Output of a DFT surrogate for possibly hypothetical materials (not simulated directly)

La3SmSn28 [R-3m] by ML-r²SCAN -> LSPR quality factor −ε′/ε″ (λ = 633 nm) 0.6
Ti4SiSbAsPd4 [P21] by ML-r²SCAN -> DOS at the Fermi level 0.50 per eV per atom
Cs21K7I12O8 [Cm] by ML-r2SCAN+rVV10 -> atomization energy per atom 2.9 eV atom⁻¹
TaFe5Sn [Pnma] by ML-r²SCAN -> atomization energy per atom 4.9 eV atom⁻¹
HfMo2O8 [C2/c] by ML-r²SCAN -> mean vibrational frequency 401 1/cm
BaF2(110)/Sb2S3(100) junction by ML-r2SCAN+rVV10 -> shortest nearest-neighbor distance across the interface 2.6 Å
NbNiRh [P63/mmc] by ML-r²SCAN -> unscreened plasma energy of the conduction electrons 2.9 eV
Ti2MnNiPt2Ge2 [P-4m2] by ML-r²SCAN -> ε2 at 1.5 eV excluding the intraband (Drude) term 23
HfBi [Pm-3m] by ML-r2SCAN+rVV10 -> ε′(633 nm) 6
NaTaMo2O6 [R3] by ML-r2SCAN+U -> ab-plane hole mass 7 m₀
MgGeSb2O6 [P1] by ML-r²SCAN -> elastic tensor component C44 37 GPa
V9In4Os3 [P-31m] by ML-r²SCAN -> reflectance (λ = 550 nm) 57 %
LiAcHf2N4 [Cmcm] by ML-r2SCAN shifted to the HSE06 gap -> energy at which direct absorption first reaches 10 per micrometre 2.5 eV
CuGaCrO4 [P4122] by ML-r2SCAN+U -> maximum local magnetic moment 2.5 μ_B
Ca2Pd2Sb [Fdd2] by ML-r²SCAN (remark: probably metallic, and in good metals electrons carry most of the heat) -> theoretical minimum κL 0.55 W/m-K
YTi2Ga4 [I4/mmm] by ML-r²SCAN -> ρλ product along the least favorable axis 25 ×10⁻¹⁶ Ω m²
Mg3AlNiP2Pd4 [I4/mmm] by ML-r²SCAN -> abs. cross section per particle volume (small sphere in water, 700–1350 nm) 6.4 μm²/μm³
BaMg2Si2 [P4/nmm] by ML-r²SCAN -> fraction of daylight transmitted by a 10-nm-thick film 27 %
Sc2Ir3Mg9 [Cmcm] by ML-r²SCAN -> total DOS at the Fermi energy calculated with SOC 0.48 per eV per atom
P42/mnm RuO2(100) on F-43m InP(100) by ML-r2SCAN+rVV10 -> shortest nearest-neighbor distance across the interface 1.9 Å
AcPdIn [P-62m] by ML-r²SCAN -> ε2 at 1.5 eV excluding the intraband (Drude) term 23
VPdF7 [P21/c] by ML-r²SCAN -> elastic tensor component C33 58 GPa
BaGa2O4 [P4/nbm] by ML-r2SCAN+rVV10 -> vibrational free energy F_vib at T = 200 K 47 meV atom⁻¹
Y5Ag2Zn [I4/mcm] by ML-r²SCAN -> ε2 at 0.5 eV excluding the intraband (Drude) term 81